Task: estimate the ML-r2SCAN+rVV10 with HSE06 band edges result for TmN (100) [Fm-3m]/CeO2 (111) [Fm-3m] (remark: 4f levels left out).
Answer: barrier height for electrons going from CeO2 to TmN -0.10 eV